We used a machine-learned model to estimate what the named method would give for every value below; these are not calculations or measurements. Some random noise has been added.

Property: E$_{bind}$ (neutral pair from neutral constituents, energy cost of separating the pair); system: Li on Ge's site next to Te on Ge's site in diamond-cubic Ge (Fd-3m); estimated HSE06 hybrid DFT value: about 2.8 eV.
The estimated r2SCAN meta-GGA prediction for the segregation energy per dopant atom of the Ag interstitial sitting between the a-TiO2 film and the Ge(100) surface (remark: an idealized interface; a learned potential made the glass) is -1.9 eV.
The estimated HSE06 hybrid DFT data give the complex binding energy (energy cost of separating the pair) for neutral pair from neutral constituents for As on Si's site next to interstitial Cl in diamond cubic Si (Fd-3m) as 1.2 eV.
With estimated HSE06 hybrid DFT, the binding energy of the complex (neutral defects, positive = bound) for a complex of a substitutional Br impurity at the Si site and a substitutional Re impurity at the Ge site in zinc-blende SiGe (ordered alloy structure) is 1.9 eV.
We report the estimated HSE06 hybrid DFT binding energy (positive if they attract) (between neutral defects) for the Au-Mn pair (Au_Ge–Mn_i) in diamond-cubic Ge (Fd-3m) as 1.5 eV.
Method: estimated HSE06 hybrid DFT; property: pair binding energy (neutral defects, energy cost of separating the pair); structure: Br on O's site next to interstitial W in rutile SnO2 (P42/mnm); value: -1.0 eV.
In this work, the dopant segregation energy (best interface site relative to the semiconductor interior, negative if the interface is preferred) for an interstitial C atom at the interface that Si(100) forms with La2Ni3 (relaxed from COD 1540869) (remark: an idealized interface) at the estimated r2SCAN meta-GGA level is about -3.0 eV.
With the estimated r2SCAN meta-GGA functional, the film-substrate work of separation (including relaxation, with the impurity remaining on the surface where it is more stable) for the Cu(111)-on-TiSi-terminated Mn5Si3-structured Ti5Si3(0001) interface carrying S at a dose of 4.2e14 cm^-2 (remark: not checked against measurements) works out to about 1.24 J/m^2.
Using estimated HSE06 hybrid DFT, we find that the complex binding energy for neutral defects (isolated defects minus complex) for the hafnium–copper complex (Hf_Ge–Cu_Ge) in diamond-cubic germanium (Fd-3m, #227) is 1.0 eV.
We report the estimated HSE06 hybrid DFT neutral-interstitial binding energy for the defect in Ge (germanium) made by adding a single S interstitial to a monovacancy with three P substituted in its first shell as about 2.1 eV.
